Rough figures, taken from calculations and perturbed at random

rutile GeO2, F_O-N_O complex
functional: approximate HSE06
remark: F_O–N_O(+4) may not be converged
defect-pair binding energy for F_O(+1) + N_O(+3) → F_O–N_O(+4): -0.48 eV

zinc-blende GaP, interstitial H immediately neighbouring the P monovacancy
functional: approximate HSE06
remark: v_P–H_i can rearrange into a lower defect; v_P can rearrange into a lower defect
binding energy (attraction positive) for v_P(0) + H_i(-1) → v_P–H_i(-1): 1.88 eV

monoclinic HfO2 (P21/c), Si_Hf-V_Hf complex
functional: approximate HSE06
remark: the host may rearrange around Si_Hf–v_Hf(0); Si_Hf–v_Hf can rearrange into a lower defect; the host may rearrange around v_Hf(0)
binding energy (positive if they attract) (between neutral defects): 1.3 eV

cubic Sc2O3, Mg replacing a Sc atom beside substitutional Mg on the Sc sublattice
functional: approximate HSE06
Fermi-level-dependent binding energy at the conduction band's bottom: -0.54 eV

wurtzite ZnO, Mg replacing a Zn atom next to N substituting for O
functional: approximate HSE06
complex binding energy for total charge -1: -0.14 eV

diamond, B substituting for C paired with substitutional B on the C site at nearest-neighbour distance
functional: approximate HSE06
binding energy of the complex formed via B_C(-1) + B_C(-1) + 2 h⁺ → B_C–B_C(0): 2.04 eV

silicon, Al on Si's site next to interstitial O
functional: approximate HSE06
charge-conserving binding energy for Al_Si(-1) + O_i(0) + 2 h⁺ → Al_Si–O_i(+1): 0.78 eV

4H-SiC (P63mc), single N atom replacing C directly beside N at an interstitial site
functional: approximate HSE06
remark: N_i can rearrange into a lower defect
neutral-state association energy: 2.36 eV

cubic BAs, Si_B-V_B complex
functional: approximate HSE06
energy released by the reaction Si_B(+1) + v_B(-1) → Si_B–v_B(0): 1.01 eV

β-Ga2O3, Be_Ga-C_O complex
functional: approximate HSE06
reaction energy gain for Be_Ga(-1) + C_O(0) → Be_Ga–C_O(-1): -0.73 eV

litharge-type SnO, Na replacing a Sn atom beside F at an O site
functional: approximate HSE06
stabilization energy of the pair in F_O(+1) + Na_Sn(-1) → F_O–Na_Sn(0): 0.48 eV

h-BN, nearest-neighbour configuration of C at a site normally held by N and Mg occupying one B site
functional: approximate HSE06
neutral-state association energy: 0.76 eV

bulk 2H-WS2, nearest-neighbor pair of the S vacancy and Mo in place of one W atom
functional: approximate HSE06
neutral binding energy: -0.08 eV

HfZrO4 (Pc), one Al atom in place of a host Zr atom and substitutional La on the Hf site on neighbouring sites, an ordered alloy
functional: approximate HSE06
remark: the host may rearrange around Al_Zr–La_Hf(0)
neutral-state association energy: 1.51 eV

zinc-blende GaAs, B on Ga's site next to a vacancy of As
functional: approximate HSE06
remark: the host may rearrange around B_Ga–v_As(-1); B_Ga–v_As can rearrange into a lower defect; v_As can rearrange into a lower defect
binding energy (positive if they attract) (Fermi level at the conduction band's bottom): -0.25 eV

hexagonal La2O3 (P-3m1), Al on La's site next to Y on La's site
functional: approximate HSE06
complex binding energy with E_F at mid-gap: 0.66 eV

Ge-I, Bi in place of one Ge atom paired with S in place of one Ge atom
functional: approximate HSE06
remark: a level of Bi_Ge–S_Ge(0) may be missing
neutral complex dissociation energy: 0.99 eV

monoclinic ZrO2, Hf on Zr's site next to N on O's site
functional: approximate HSE06
association energy for Hf_Zr(0) + N_O(+4) → Hf_Zr–N_O(+4): -0.1 eV

cubic Y2O3, first-neighbour pair formed by one N atom in place of a host O atom and interstitial H
functional: approximate HSE06
binding energy (positive if they attract) (between neutral defects): 4.79 eV

rhombohedral LaAlO3 (R-3c), interstitial H beside N substituting for O
functional: approximate HSE06
binding energy (positive if they attract) (N_O(-1) + H_i(+1) → N_O–H_i(0)): 1.9 eV

anatase TiO2, complex of substitutional Mg on the Ti sublattice and an Y atom occupying a Ti site
functional: approximate HSE06
complex binding energy, Mg_Ti(-2) + Y_Ti(-1) → Mg_Ti–Y_Ti(-3): -0.37 eV

wurtzite GaN (P63mc), empty N lattice site and Fe on the Ga sublattice on neighbouring sites
functional: approximate HSE06
fixed-charge binding energy for Fe_Ga(0) + v_N(+2) → Fe_Ga–v_N(+2): 0.13 eV

alpha-Al2O3, Ca on the Al sublattice as a nearest neighbour of a single Cl atom replacing O
functional: approximate HSE06
binding energy (positive if they attract) (Fermi level at the valence band's top): 0.08 eV

zinc-blende SiGe, P in place of one Si atom next to the Si vacancy, an ordered alloy
functional: approximate HSE06
remark: P_Si–v_Si(+1) can rearrange into a lower defect; P_Si–v_Si can rearrange into a lower defect; P_Si(+1) can rearrange into a lower defect
pair binding energy (P_Si(+1) + v_Si(0) → P_Si–v_Si(+1)): 0.04 eV